β-Al0.75In0.25GaO3/β-Al1.5Ga0.5O3 on β-Al0.75In0.25GaO3(−201) / an ML model of a dielectric-dependent hybrid+SOC (remark: this method failed a lab check) / CBM of β-Al₁.₅Ga₀.₅O₃ relative to β-Al₀.₇₅In₀.₂₅GaO₃: 0.65 eV
FeCoRu₄S₈ in No. 82, single Co ↔ Ru site swap, charge: 0 / ML-DFT-r2SCAN / energy cost of swapping two nearby atoms: 0.20 eV
YWB₄ in No. 55, temperature: 300 / ML-DFT-r2SCAN / r2SCAN-BTE orientationally averaged lattice thermal conductivity at 300 K in the isotopically pure limit: 46 W/m·K
Tb₂Ir₂Pt (1 1 2) in No. 71 / ML-DFT-r2SCAN / energy of hydrogen adsorption with the regularized-restored SCAN (r²SCAN) functional: -0.84 eV
Mg₁₅BeSe₁₆ (3 1 0) in No. 229 / ML-r2SCAN+rVV10 / E_surf: 0.64 J m⁻²
interface between Pr₀.₉P₀.₁O₁.₅ and Si₃Ge / ML-r2SCAN with hybrid band edges (remark: a learned potential made the glass; this method failed a lab check; 4f levels left out) / conduction-edge offset (Pr₀.₉P₀.₁O₁.₅ relative to Si₃Ge): 2.20 eV
CaCu₃Rh₄O₁₂ in No. 204 / ML-DFT-r2SCAN / ΔHf: -1.13 eV per atom
Ti₆IrGa in No. 200 / ML-DFT (LDA) / predicted electronic band gap: 0.00 eV
amorphous Al53Si30Y17 oxynitride with 16% N / ML-r2SCAN+rVV10 (remark: a learned potential made the glass) / material density: 3.38 g/cm3
Ti₁₀OsPb₅ (1 0 1) in No. 97 / ML-DFT-r2SCAN / work function Φ: 3.95 eV
Ra₄SrHf₅O₁₅ in No. 166, single Ra ↔ Sr site swap, charge: 0 / ML-DFT-r2SCAN / energy cost of swapping two nearby atoms: 0.15 eV
ZnIn₄Cu₂Au₈ in No. 139 / ML-DFT-r2SCAN / ΔHf: -0.13 eV per atom